Estimated by a model fitted to DFT

| crystal | method | remark | work of separation [J/m²] |
|---|---|---|---|
| rhombohedral PtCoO2(01-12)/cubic Th(110) | ML-predicted r2SCAN+rVV10 | - | 3.5 |
| Im-3m Li(100) on Pm-3m LuPd(100) | ML-predicted r2SCAN+rVV10 | - | 2.2 |
| Zn(0001) in contact with B-type pentoxide-type Nb2O5(111) | ML-predicted r2SCAN+rVV10 | this method failed a lab check: a work of adhesion's change between two substrates | 0.5 |
| P4/mmm NbIr(101) on Fm-3m Pt(110) | ML-predicted r2SCAN+rVV10 | - | 4.8 |